Surrogate-model predictions

{"compound": "Al4CO4(010)/TiO2(100) [P4_2/mnm] interface", "method": "ML-estimated r2SCAN+rVV10", "work of separation [J m-2]": 1.13}
{"compound": "ThIr5(0001)/PrH2(111) interface", "method": "ML-estimated r2SCAN+rVV10", "work of separation [J m-2]": 3.72}
{"compound": "Pm-3m YbIn(100) on P42/mnm TaO2(110)", "method": "ML-estimated r2SCAN+rVV10", "work of separation [J m-2]": 2.07}
{"compound": "NiAl(110) on TiO2(001) (anatase structure)", "method": "ML-estimated r2SCAN+rVV10", "remark": "this method failed a lab check: a work of adhesion's change between two substrates", "work of separation [J m-2]": 1.2}
{"compound": "ZrSi(111)/CuAl(11-2) interface", "method": "ML-estimated r2SCAN+rVV10", "work of separation [J m-2]": 2.62}
{"compound": "In(101)/SrMg2N2(0001) interface", "method": "ML-estimated r2SCAN+rVV10", "remark": "this method failed a lab check: work of separation", "work of separation [J m-2]": 0.88}
{"compound": "MgTa2O6(100)/AgScO2(01-12) interface", "method": "ML-estimated r2SCAN+rVV10", "work of separation [J m-2]": 0.89}
{"compound": "Pd(111)/RbLaO2(0001) interface", "method": "ML-estimated r2SCAN+rVV10", "remark": "this method failed a lab check: work of separation", "work of separation [J m-2]": 0.58}